Estimated by a model fitted to DFT

* diamond, As atom occupying a C site paired with Ti on the C site: ML-estimated HSE06 energy released by the reaction As_C(+1) + Ti_C(+1) → As_C–Ti_C(+2) -0.78 eV